Machine-learning estimates, not calculations

estimated HSE06 gives Be on Hf's site next to F on O's site in HfO2 (Pca21) (remark: shallow levels aren't counted) a transition level (−/3−) above Ev of 5.77 eV.
surrogate HSE06 gives the C_Si-Se_O associate in low quartz (silicon dioxide) (remark: shallow levels aren't counted) a donor level (+/0) above Ev of 1.94 eV.
ML-estimated HSE06 gives the P_C-Mn_i associate in 4H-carborundum (remark: shallow levels aren't counted) a triple donor level (3+/2+) above Ev of 0.51 eV.
ML-HSE06 predicts that the C_O-Sn_Al associate in α-aluminium oxide (R-3c) (remark: shallow levels aren't counted) has a transition level (4+/3+) above Ev of 1.33 eV.